Machine-learning estimates, not calculations

- monoclinic hafnia in P2₁/c, monoclinic, aluminum dopant on a hafnium site paired with a strontium dopant on a hafnium site: surrogate HSE06 (remark: shallow levels aren't counted) transition level above valence band (0/-1) 0.8 eV
- silicon nitride in P6₃/m, hexagonal, antimony interstitial migration, β-phase, singly positive: estimated r2SCAN migration barrier 0.08 eV
- InP in F-43m, W migration by the interstitial mechanism, zinc-blende, charge 0: ML-r2SCAN migration barrier 1.08 eV
- wurtzite aluminum nitride in P6₃mc, hexagonal, niobium dopant on an aluminum site paired with a zinc dopant on an aluminum site: surrogate HSE06 (remark: shallow levels aren't counted) transition level above valence band (0/-1) 4.42 eV